Task: estimate the ML-r2SCAN result for LiZnGaAs2 (Fdd2, orthorhombic).
Answer: hole effective mass mp* 0.35 m0

Task: estimate the ML model of a dielectric-dependent hybrid with spin–orbit coupling result for LaAl0.75Lu0.25O3/SrSnO3 on GdScO3(001) (remark: this method failed a lab check).
Answer: valence band offset (LaAl0.75Lu0.25O3 relative to SrSnO3) 0.98 eV

Q: What does ML-DD-RSH-CAM give for SmGeO2N (Pmn2_1, orthorhombic) (remark: 4f levels left out)?
A: The predicted E_gap is 4.93 eV.

Task: estimate the ML-RPBE result for the Co2Ga2GeSi(100) surface (Amm2, orthorhombic).
Answer: E_ads(O) from RPBE 0.25 eV

Q: What does ML-r2SCAN give for Ca3Al2N4 (P2_12_12_1, orthorhombic)?
A: The formation enthalpy is -1.32 eV per atom.

Task: estimate the ML-r2SCAN+rVV10 result for bilayer HfNbS4 (remark: this method failed a lab check).
Answer: reversible work of separation per unit interface area 0.325 J/m2

Task: estimate the ML-HSE06 with spin–orbit coupling result for In0.25Al0.125Ga0.625As/GaAs0.5625P0.4375 on GaAs(001) (remark: this method failed a lab check).
Answer: valence band offset (In0.25Al0.125Ga0.625As relative to GaAs0.5625P0.4375) 0.16 eV

Task: estimate the ML-HSE06 with spin–orbit coupling result for the InAsP (37.5% P)/AlGaSb (25% Al) heterojunction, strained to InP (110) (remark: this method failed a lab check).
Answer: conduction band offset (Al0.25Ga0.75Sb relative to InAs0.625P0.375) 0.69 eV

Q: What does ML-r2SCAN+U give for RbV2O5 (P21/c)?
A: The electron effective mass is 19.2 m0.

Q: What does ML-r2SCAN+rVV10 with HSE06 band edges give for P21/m ZrTe3(001) on P43212 ZnP2(001) (remark: this method failed a lab check)?
A: The electron barrier height is 1.57 eV.

Task: estimate the ML-r2SCAN result for the Nb2Pb2C(01-13) surface (P-3m1, trigonal).
Answer: work function φ 4.08 eV

Q: What does ML-r2SCAN give for the Ba3CuTe2O9(0001) surface (P-3m1, trigonal)?
A: The work function φ is 3.36 eV.

Task: estimate the ML-r2SCAN+rVV10 result for the (012) surface of As2SeO2 (P21/c).
Answer: surface energy 0.29 J/m2

Task: estimate the ML-r2SCAN result for NiPt5Zn4 (P4/mmm, tetragonal).
Answer: ωp 6.04 eV

Q: What does ML-r2SCAN on a learned potential's paths give for Sr migration by the interstitial mechanism in SrHfSi3O9 (P-6c2) (charge: 2, path: the easiest)?
A: The diffusion barrier is 2.65 eV.

Task: estimate the ML-r2SCAN with HSE06 band edges result for a manganese-for-gallium substitution (MnGa) in Ga4AsP3 (P-43m, cubic) (defect formation energy minimized over growth conditions) (remark: further charges may be stable).
Answer: defect formation enthalpy with the Fermi energy at midgap 0.49 eV

Task: estimate the ML-r2SCAN result for the a-ZrO2/CaTa interface (remark: a learned potential made the glass; this method failed a lab check).
Answer: effective work function 3.54 eV

Task: estimate the ML-r2SCAN result for the Ca2TiCu3(10-14) surface (R-3m, rhombohedral).
Answer: surface energy 0.98 J/m2

Q: What does ML-r2SCAN give for Na2SnTeO6 (P-31c, trigonal)?
A: The electronic contribution to the dielectric constant from r2SCAN is 3.03.

Q: What does ML-r2SCAN give for a neutral missing barium atom (VBa) in monoclinic barium disilicate (Ba-rich chemical potentials)?
A: The ΔEf is 11.86 eV.

Task: estimate the ML-r2SCAN+U result for Ga3YV4O16 (C222, orthorhombic).
Answer: formation enthalpy -2.51 eV per atom

Q: What does ML-r2SCAN give for the scandium triformate(11-20) surface (R-3c, rhombohedral) (from the bulk band edges)?
A: The ionisation energy is 7.57 eV.

Q: What does ML-r2SCAN give for Sc3TaC3O (R3m, rhombohedral)?
A: The K0 is 201 GPa.

Q: What does ML-r2SCAN+rVV10 give for amorphous Si63Te27Sr10 oxide (remark: a learned potential made the glass)?
A: The mass density is 3.50 g cm⁻³.

Task: estimate the ML-r2SCAN+rVV10 result for the ThGe(110) surface (P4/mmm, tetragonal).
Answer: work function φ 3.29 eV

Q: What does ML-r2SCAN give for Li8CaCd4 (I4/mmm, tetragonal)?
A: The formation enthalpy is -0.18 eV per atom.

Task: estimate the ML-r2SCAN with HSE06's shift result for amorphous Zr59Ni29Al12 oxide (remark: a learned potential made the glass; this method failed a lab check).
Answer: predicted Tauc optical gap 4.78 eV

Task: estimate the ML-r2SCAN+rVV10 with HSE06 band edges result for the interface between Ag(001) and CaZrO3(001).
Answer: electron barrier height 2.01 eV

Q: What does ML-r2SCAN give for the Ba4Y2Fe2O11(010) surface (Pmc2_1, orthorhombic)?
A: The surface energy is 0.89 J/m2.

Task: estimate the ML-r2SCAN result for the PdRu2(11-24) surface (P6_3/mmc, hexagonal).
Answer: surface energy 2.41 J/m2

Q: What does ML-r2SCAN give for a dilute solid solution of cobalt in gold (Fm-3m, cubic)?
A: The E_sol relative to the pure solute element is 0.64 eV.

Q: What does an ML model of a dielectric-dependent hybrid with spin–orbit coupling give for the β-AlIn0.5Ga0.5O3/β-Al1.25In0.5Ga0.25O3 heterojunction, strained to β-Al0.5Ga1.5O3 (010) (remark: this method failed a lab check)?
A: The valence band offset (β-AlIn0.5Ga0.5O3 relative to β-Al1.25In0.5Ga0.25O3) is 0.11 eV.